Predictions of a model fitted to DFT for materials that may not exist (not simulated directly)

We ran ML-r2SCAN meta-GGA on Mo in the Ir matrix (T = 500 K) and found that its grain boundary segregation free energy is -0.16 eV.
When a TiIr/GaAs(100) stack is calculated with ML-r2SCAN with HSE06 band edges (remark: this method failed a lab check), the electron injection barrier is 0.48 eV.